Neural-network predictions for real and hypothetical materials (not simulated directly)

We ran ML-r²SCAN on tetragonal CaDySi2 in P4/mmm, no. 123 and found that its bare plasma frequency ωpl is 4.07 eV.